Calculated results with some random noise added

formula & space group & system & theory & remark & result \\
\hline
α-Al2O3 & R-3c & C on O's site next to Cl on O's site & approximate HSE06 hybrid DFT & C_O–Cl_O(+7) has rearranged away from the named sites; C_O–Cl_O(+7) may not be converged; the host may rearrange around C_O–Cl_O(+7); C_O(+6) may not be converged & pairing energy (> 0 is attractive) for p-type limit, EF = Ev -2.5 eV \\
w-aluminum nitride & - & C substituting for N paired with C substituting for N (C_N–C_N) & approximate HSE06 hybrid DFT & - & pairing energy (> 0 is attractive) for C_N^-1 + C_N^-1 → (C_N-C_N)^-2 -0.52 eV \\